Approximate values from a learned model for known or invented materials (not first-principles results).

| Crystal | Symmetry | System | Functional | Remark | Result |
|---|---|---|---|---|---|
| In$_{0.3125}$Al$_{0.3125}$Ga$_{0.375}$As$_{0.5}$Sb$_{0.5}$/In$_{0.3125}$Al$_{0.6875}$As$_{0.5}$Sb$_{0.5}$ interface on a (110) InP substrate | - | - | ML-HSE06 with spin–orbit coupling | this method failed a lab check | hole barrier from the first layer into the second 0.15 eV |
| rhombohedral Ba$_{2}$InO$_{3}$Cl | R3 | - | ML-r2SCAN meta-GGA | - | formation energy -2.52 eV/atom |
| MgIr on amorphous Al2O3 | - | - | ML-r2SCAN meta-GGA | a learned potential made the glass; this method failed a lab check | effective work function 3.48 eV |
| a-La$_{0.4}$Sc$_{0.4}$Hf$_{0.2}$O$_{x}$N$_{y}$ (N/(N+O) = 0.11) | - | - | ML-r2SCAN+rVV10 | a learned potential made the glass | Young's modulus 108 GPa |
| orthorhombic Ba$_{2}$Y$_{3}$Ni$_{2}$Sn$_{2}$Pt | Cmmm | - | ML-r2SCAN meta-GGA | - | estimated band gap 0.00 eV |
| (101) orthorhombic SnVO$_{4}$ surface | C222$_{1}$ | - | ML-r2SCAN meta-GGA | - | ionization energy 5.47 eV |
| orthorhombic Mg$_{3}$ZrO$_{5}$ | Fmm2 | - | ML-r2SCAN meta-GGA | - | electronic permittivity 3.50 |
| orthorhombic TiSi(001)/SiC(110) (F$\bar{4}$3m) interface | - | - | ML-r2SCAN+rVV10 | this method failed a lab check | work of separation 2.79 J/m² |
| (110) orthorhombic Ag$_{2}$SnSSe$_{2}$ surface | Cmc2$_{1}$ | - | ML-r2SCAN+rVV10 | - | surface energy 0.36 J/m2 |
| danburite (CaSi$_{2}$B$_{2}$O$_{8}$) | - | - | ML-r2SCAN meta-GGA | - | static dielectric constant 6.7 |
| tetragonal Pt$_{5}$CuP | P4/mmm | - | ML-r2SCAN meta-GGA | - | phonon-limited resistivity at 300 K 18.6 μΩ cm |
| orthorhombic Ga$_{2}$Al$_{4}$O$_{9}$ | Pbam | B substituting for Al (BAl) | an ML model of the study of a defect (r2SCAN, against HSE06's band edges) | further charges may be stable | defect's formation energy in mid-gap, under the growth that favours it 1.55 eV |
| hexagonal CsHf$_{35}$ZnBi$_{22}$ | P6$_{3}$/mcm | - | ML-r2SCAN+rVV10 | - | shear modulus 34.5 GPa |
| monolayer h-BN on Cu3Au(111) | - | - | ML-r2SCAN+rVV10 | - | unrelaxed work of separation 0.41 J/m² |
| hexagonal PdTe(0001) on a trigonal Cs$_{2}$PtC$_{2}$(11$\bar{2}$0) substrate | - | - | ML-r2SCAN+rVV10 with HSE06 band edges | this method failed a lab check | electron barrier 1.28 eV |
| NbC/Ge(001) interface | - | - | ML-r2SCAN with HSE06 band edges | this method failed a lab check | electron barrier 0.56 eV |
| Sc2Cr3Ga4O18 | Pbcn | - | ML-r2SCAN meta-GGA | - | hole mass 5.2 m_e |
| HgCd3Te4 | P-4m2 | interstitial Ni, in the growth that favours it most | ML-r2SCAN+rVV10 with HSE06 band edges | further charges may be stable | formation energy with Fermi level in mid gap 1.56 eV |
| (100) tetragonal SrY$_{2}$Sn$_{9}$ surface | P4/mmm | - | ML-r2SCAN meta-GGA | - | work function 3.87 eV |
| RbKAgNbS4 | C2/c | - | ML-r2SCAN meta-GGA | - | estimated band gap 2.34 eV |
| hexagonal TaTi$_{2}$Fe$_{14}$Si$_{13}$ | P6$_{3}$/mmc | - | ML-r2SCAN meta-GGA | without LO-TO splitting | highest zone-center phonon frequency 480 cm-1 |
| Mg2Cd3S5 | I-4m2 | Cd on S's site, in the growth that favours it most | ML-r2SCAN+rVV10 with HSE06 band edges | further charges may be stable | formation energy with Fermi level in mid gap 1.95 eV |
| NiGe3P4 | I-42m | - | ML-r2SCAN meta-GGA | - | shear modulus 59 GPa |
| TiAl(101) coating on La-terminated La$_{2}$SiO$_{5}$(010) (X1 oxyorthosilicate structure) | - | - | ML-r2SCAN+rVV10 | this method failed a lab check | work of separation 1.29 J/m² |